Output of a DFT surrogate for known or invented materials (not calculations):

According to ML-r²SCAN, Ba8Sb4OF2 (I4/mmm) has an ion-clamped dielectric constant (r²SCAN) of 7.42.